Crystal & Space group & Functional & Electron effective mass [m0] \\
\hline
Np$_{2}$Y$_{3}$Gd$_{3}$Cs$_{6}$Se$_{16}$ & P4$_{2}$/mnm & ML-r2SCAN+rVV10 & 6.2 \\